Output of a DFT surrogate (not calculations).

With ML-HSE06 hybrid DFT, we obtain for the CdTiP$_{2}$ (110) surface (No. 33) (from the bulk band edges) an ionization potential (IP) of 5.45 eV.
Calculations on VTiCd$_{5}$ (No. 11) with ML-r2SCAN meta-GGA yield a predicted band gap E$_{g}$ of 0.00 eV.
With ML-HSE06 hybrid DFT, we obtain for amorphous Te-As-Ga (18 at.% As and 12 at.% Ga, balance Te) (remark: a learned potential made the glass) a predicted E$_{g}$ (without band tails) of 1.28 eV.
Calculations on MgAl$_{2}$SbAsSe$_{4}$ (No. 160) with ML-HSE06 hybrid DFT yield a predicted band gap E$_{g}$ of 1.62 eV.